{"formula": "C2H9GaN2", "sg": "Cc", "xc": "ML-r2SCAN+rVV10", "estimated band gap [eV]": 4.80}
{"formula": "GeSn3S4", "sg": "Cm", "xc": "ML-r2SCAN+rVV10", "estimated band gap [eV]": 1.02}
{"formula": "Sb2Te2Se", "sg": "R-3m", "xc": "ML-r2SCAN+rVV10", "estimated band gap [eV]": 0.23}
{"formula": "Sc2PdP2O7", "sg": "C2/c", "xc": "ML-r²SCAN", "estimated band gap [eV]": 1.31}